# ML estimates for possibly hypothetical materials

Formula; Functional; Remark; Electron barrier [eV]
ZnO(10-10) contacted by Sr5Ge3; ML-r2SCAN with HSE06 band edges; this method failed a lab check; -0.19
Ge(100) contacted by Ni2In; ML-r2SCAN with HSE06 band edges; this method failed a lab check; 0.57
diamond(110) contacted by YC2; ML-r2SCAN with HSE06 band edges; this method failed a lab check; 4.22
ScCo on Si(110); ML-r2SCAN with HSE06 band edges; this method failed a lab check; 0.28